Estimates, from a fitted model

For each compound: ML-estimated fundamental gap [eV]; ML-estimated ε_0; ML-estimated melting point [K]; ML-estimated formation energy [eV/atom]; ML-estimated atomic volume [Å³]
Ga2AgGeSe2 1.4 13 1000 -0.45 23
Ag9HSe3I3Br 1.3 13 820 -0.23 24
ZrSnO4 4.8 17 2300 -2.90 11.8
SrBe2As2 1.4 14 1800 -0.74 18.9
Cl6Sr4Se 5.3 9 1200 -2.73 28
BaLa2Te4 1.5 17 1700 -1.85 36
Cs2HYBr5.98V0.02 3.9 6.8 850 -1.90 35
CaSbP2 [P-1, #2] 0.74 18 1200 -0.61 23